Compound  Method  Remark  Young's modulus [GPa]
amorphous Se92Ge8 oxide  ML-r²SCAN+rVV10  a learned potential made the glass  36.7
amorphous Mo$_{75}$H$_{25}$ (density 2.503 g/cm³)  ML-r²SCAN+rVV10  a learned potential made the glass  229
amorphous Sn$_{33}$Si$_{31}$Se$_{36}$ (at.%)  ML-r²SCAN+rVV10  a learned potential made the glass  37.3
amorphous Sn76Zr17Zn7 oxide  ML-r²SCAN+rVV10  a learned potential made the glass  128
Co$_{83}$Nb$_9$P$_8$ glass (at.%)  ML-DFT-r2SCAN  a learned potential made the glass; the modulus is about 15% above a fully relaxed glass's  160
amorphous (Ta$_2$O$_5$)$_{0.493}$(SrO)$_{0.507}$  ML-r²SCAN+rVV10  a learned potential made the glass  73
amorphous Si$_{47}$H$_{27}$N$_{26}$ (density 2.355 g/cm³)  ML-r²SCAN+rVV10  a learned potential made the glass  118
amorphous Al57Si43 oxynitride with 31% N  ML-r²SCAN+rVV10  a learned potential made the glass  160
amorphous Ge22Sb28Te50  ML-r²SCAN+rVV10  a learned potential made the glass  24.3
amorphous Ga$_{32}$Se$_9$S$_{59}$ (at.%)  ML-r²SCAN+rVV10  a learned potential made the glass  29.7
amorphous (WO$_3$)$_{0.688}$(ZnO)$_{0.271}$(Ga$_2$O$_3$)$_{0.042}$  ML-r²SCAN+rVV10  a learned potential made the glass  42.4
amorphous Zn64Ga23In13 oxide  ML-r²SCAN+rVV10  a learned potential made the glass  96
amorphous ZnO–Ga$_2$O$_3$–In$_2$O$_3$ (65.8 mol% ZnO, 18.1 mol% Ga$_2$O$_3$, 16.1 mol% In$_2$O$_3$)  ML-r²SCAN+rVV10  a learned potential made the glass  99
amorphous In$_{30}$Sb$_{37}$Se$_{33}$ (at.%)  ML-r²SCAN+rVV10  a learned potential made the glass  34.3
amorphous Al$_{0.82}$La$_{0.1}$Y$_{0.08}$O$_{0.475}$N$_{0.683}$  ML-r²SCAN+rVV10  a learned potential made the glass  167
amorphous Sb96Al4 oxynitride with 38% N  ML-r²SCAN+rVV10  a learned potential made the glass  59
amorphous Hf52Co42Ta6 oxide  ML-r²SCAN+rVV10  a learned potential made the glass  129
amorphous As$_{40}$Te$_{47}$Se$_{13}$ (at.%)  ML-r²SCAN+rVV10  a learned potential made the glass  18.5
melt-quenched amorphous Y2O3-SiO2-HfO2 (molar ratio 24.2:39.8:36)  ML-r²SCAN+rVV10  a learned potential made the glass  107
amorphous Ti68Al32 oxide  ML-r²SCAN+rVV10  a learned potential made the glass  136
amorphous Ni67Co22B11  ML-DFT-r2SCAN  a learned potential made the glass; the modulus is about 15% above a fully relaxed glass's  133
amorphous (WO$_3$)$_{0.7}$(BaO)$_{0.3}$  ML-r²SCAN+rVV10  a learned potential made the glass  33.9
amorphous Fe$_{34}$P$_{66}$ (at.%)  ML-DFT-r2SCAN  a learned potential made the glass; the modulus is about 15% above a fully relaxed glass's  137
amorphous As56Se23S21  ML-r²SCAN+rVV10  a learned potential made the glass  17.0